crystal; symmetry; method; birefringence at 589 nm
C15H15IN2O3; No. 2; ML-r2SCAN+rVV10 shifted to the HSE06 gap; 0.47